According to ML-r2SCAN, monoclinic Bi3Cr2Dy3Mg2Se14 [P21/m, no. 11] has a vibrational free energy F_vib at T = 298 K of -41 meV per atom.
At the ML-r²SCAN+rVV10 level, ZnPt2Te4 [Fd-3m] shows a vibrational free energy F_vib at T = 298 K of -44 meV per atom.
According to ML-r2SCAN, tetragonal Ca3SiO5 (tricalcium silicate) [I4/mcm, no. 140] has a vibrational free energy F_vib at T = 298 K of 45 meV per atom.
According to ML-r2SCAN, monoclinic LaMoO4F (lanthanum fluoride molybdate) [C2/m, no. 12] has a vibrational free energy F_vib at T = 298 K of 21 meV per atom.
According to ML-r2SCAN, hexagonal CaCu2 [P63/mmc, no. 194] has a vibrational free energy F_vib at T = 298 K of -32 meV per atom.
At the ML-r²SCAN+U level, Cu2Mn3O8 [C2] shows a vibrational free energy F_vib at T = 298 K of 55 meV per atom.
According to ML-r2SCAN, monoclinic HfN6Sr2TiW [C2/c, no. 15] has a vibrational free energy F_vib at T = 298 K of 32 meV per atom.
According to ML-r²SCAN+rVV10, orthorhombic Ba2CdMn2O4S [Cmcm, no. 63] has a vibrational free energy F_vib at T = 298 K of -4 meV per atom.
According to ML-r2SCAN, triclinic Al3F30Pd3ScSn3 [P-1, no. 2] has a vibrational free energy F_vib at T = 298 K of 24 meV per atom.
According to ML-r2SCAN, triclinic AsCuFO3 [P-1, no. 2] has a vibrational free energy F_vib at T = 298 K of 41 meV per atom.
According to ML-r2SCAN, orthorhombic BaCuPb [Pnma, no. 62] has a vibrational free energy F_vib at T = 298 K of -78 meV per atom.
At the ML-r²SCAN+U level, tetragonal O4Zn2Zr [P4322, no. 95] shows a vibrational free energy F_vib at T = 298 K of 29 meV per atom.
At the ML-r²SCAN+rVV10 level, LiTlRuBr6 [P312] shows a vibrational free energy F_vib at T = 298 K of -53 meV per atom.
At the ML-r²SCAN+U level, monoclinic AsFeO6Te [P21, no. 4] shows a vibrational free energy F_vib at T = 298 K of 44 meV per atom.
At the ML-r²SCAN+rVV10 level, tetragonal CaGa4MgSe8 [P-4, no. 81] shows a vibrational free energy F_vib at T = 298 K of -30 meV per atom.
At the ML-r2SCAN level, monoclinic AlO6PZn2 [C2/c, no. 15] shows a vibrational free energy F_vib at T = 298 K of 66 meV per atom.